trigonal Li$_3$La$_2$AlN$_4$ (space group P-3m1)
functional: ML-r2SCAN meta-GGA
shear modulus G: 71 GPa

rhombohedral Si$_2$TeSe (space group R-3m), (11-23) face
functional: ML-r2SCAN+rVV10
surface energy: 0.31 J/m²

orthorhombic Sc$_2$ZrRh (space group Pnma), (010) face
functional: an ML model of the study of adsorption in HSE06 (starting from r2SCAN's structures)
HSE06 adsorption energy of H: -1.20 eV

tetragonal MnPd$_9$In$_2$ (space group P4/mmm)
functional: ML-r2SCAN meta-GGA
estimated band-gap energy: 0.00 eV

Fm-3m Au(110) on R-3m KHoS2(10-14)
functional: ML-r2SCAN+rVV10 with HSE06 band edges
remark: this method failed a lab check; 4f levels left out
n-type barrier height: 1.10 eV

trigonal Nd$_6$Ta$_2$Cd$_5$O$_{25}$ (space group P-3m1)
functional: ML-r2SCAN meta-GGA
average electron effective mass: 1.51 mₑ

tetragonal Sc$_3$MgHf$_2$ (space group P4/mmm), (101) face
functional: ML-r2SCAN meta-GGA
vacuum work function: 3.46 eV

Co5Al6 (space group Immm)
functional: ML-r2SCAN meta-GGA
estimated band-gap energy: 0.00 eV